Estimated by a model fitted to DFT

ML-HSE06 gives the complex formed by an oxygen self-interstitial and a selenium-on-oxygen substitution in monoclinic HfO2 (space group No. 14) a binding energy (positive if they attract) (Se_O(+4) + O_i(0) → Se_O–O_i(+4)) of 3.14 eV.